triclinic C$_{34}$H$_{28}$O$_{16}$ (space group #2) was studied in ML-r2SCAN+rVV10, where its CBM effective mass equals 8 mₑ.

monoclinic Ag$_{3}$AsS$_{3}$ (space group #14) was studied in ML-DFT (r2SCAN), where its CBM effective mass equals 0.9 mₑ.

hexagonal W$_{3}$RuSe$_{8}$ (space group #187) was studied in ML-r2SCAN+rVV10, where its CBM effective mass equals 0.9 mₑ.

rhombohedral RbLaOSe (space group #160) was studied in ML-r2SCAN+rVV10, where its CBM effective mass equals 0.7 mₑ.

rhombohedral Ca$_{5}$Sc$_{4}$GeO$_{13}$ (space group #148) was studied in ML-DFT (r2SCAN), where its CBM effective mass equals 1.6 mₑ.

Within ML-DFT (r2SCAN), orthorhombic RbBi$_{2}$BrO$_{6}$ (space group #62) is found to have a CBM effective mass of 0.9 mₑ.

tetragonal CaMn$_{3}$(P$_{2}$O$_{7}$)$_{2}$ (space group #126) was studied in ML-r2SCAN+U, where its CBM effective mass equals 0.5 mₑ.

Within ML-r2SCAN+U, triclinic Mn$_{3}$Fe$_{2}$Ge(PO$_{4}$)$_{6}$ (space group #1) is found to have a CBM effective mass of 2.2 mₑ.

Within ML-DFT (r2SCAN), monoclinic Al$_{2}$CuPdO$_{6}$ (space group #14) is found to have a CBM effective mass of 5 mₑ.

Within ML-DFT (r2SCAN), cubic HfOSe (space group #198) is found to have a CBM effective mass of 1.2 mₑ.

Within ML-r2SCAN+U, BaInCrF6 (space group P3m1) is found to have a CBM effective mass of 5 mₑ.

triclinic Sr$_{2}$NpTeI$_{2}$Br$_{4}$ (space group #1) was studied in ML-r2SCAN+rVV10, where its CBM effective mass equals 15 mₑ.

Within ML-r2SCAN+rVV10, without spin-orbit coupling, over all directions, Ba2NpS4 (space group Pbam) is found to have a CBM effective mass of 7 mₑ.

cubic Ni$_{3}$SrBr$_{8}$ (space group #221) was studied in ML-DFT (r2SCAN), where its CBM effective mass equals 4 mₑ.

Within ML-DFT (r2SCAN), orthorhombic Ag$_{2}$SbF$_{5}$ (space group #63) is found to have a CBM effective mass of 0.9 mₑ.

Within ML-r2SCAN, without spin-orbit coupling, over all directions, orthorhombic Mg$_{2}$Ti$_{5}$SnO$_{14}$ (space group #63) is found to have a CBM effective mass of 1.7 mₑ.

C7H9NO2 (space group P-1) was studied in ML-r2SCAN+rVV10, where its CBM effective mass equals 5 mₑ.

Within ML-r2SCAN+rVV10, orthorhombic Rb$_{5}$Sn$_{3}$C$_{3}$N$_{3}$O$_{12}$ (space group #36) is found to have a CBM effective mass of 2.7 mₑ.

orthorhombic BiCu$_{3}$S$_{3}$ (space group #19) was studied in ML-r2SCAN, without spin-orbit coupling, over all directions, where its CBM effective mass equals 0.8 mₑ.

Within ML-r2SCAN+rVV10, orthorhombic Rb$_{7}$Li$_{5}$O$_{6}$ (space group #38) is found to have a CBM effective mass of 0.5 mₑ.

rhombohedral Tl$_{2}$TmSbS$_{6}$ (space group #148) was studied in ML-DFT (r2SCAN), where its CBM effective mass equals 0.4 mₑ.

monoclinic NaSrVTe$_{4}$ (space group #11) was studied in ML-r2SCAN+rVV10, where its CBM effective mass equals 1.3 mₑ.

Within ML-DFT (r2SCAN), triclinic MgAg$_{4}$F$_{6}$ (space group #1) is found to have a CBM effective mass of 0.6 mₑ.

Bi2RhSe4Br (space group C2/m) was studied in ML-r2SCAN+rVV10, where its CBM effective mass equals 0.3 mₑ.

Within ML-DFT (r2SCAN), tetragonal CsPO$_{2}$N$_{2}$H$_{4}$ (space group #96) is found to have a CBM effective mass of 0.5 mₑ.

Within ML-r2SCAN+rVV10, trigonal Ta$_{3}$SeIBr$_{6}$ (space group #156) is found to have a CBM effective mass of 2.5 mₑ.

Within ML-r2SCAN+rVV10, triclinic C$_{14}$H$_{8}$Mn$_{2}$N$_{12}$W (space group #2) is found to have a CBM effective mass of 7 mₑ.

Within ML-DFT (r2SCAN), K2Mg2(SO4)3 (space group P213) is found to have a CBM effective mass of 0.5 mₑ.

Within ML-HSE06 with spin-orbit coupling where it matters, over all directions, orthorhombic ordered Sc$_{0.5}$Ga$_{0.5}$N (space group #26) is found to have a CBM effective mass of 0.4 mₑ.

triclinic C$_{34}$H$_{20}$N$_{2}$O$_{8}$ (space group #2) was studied in ML-r2SCAN+rVV10, where its CBM effective mass equals 6 mₑ.

monoclinic Li$_{2}$YPuTe$_{4}$ (space group #10) was studied in ML-r2SCAN+rVV10, where its CBM effective mass equals 10 mₑ.

monoclinic CdAs$_{2}$Se$_{4}$ (space group #12) was studied in ML-r2SCAN+rVV10, where its CBM effective mass equals 0.22 mₑ.